Calculated results with some random noise added

Within approximate r²SCAN, Mn migration by the interstitial mechanism in HfO2 (space group P21/c) (monoclinic, charge +2, unpaired electrons: 3) (remark: If the spin changes on the way, to 5 unpaired electrons, the barrier in r2SCAN could be as low as 2.97 eV; If the spin changes on the way, to 5 unpaired electrons, the barrier in HSE06 could be as low as 2.69 eV) is found to have a migration barrier (along [1 0 1]) of 3.38 eV.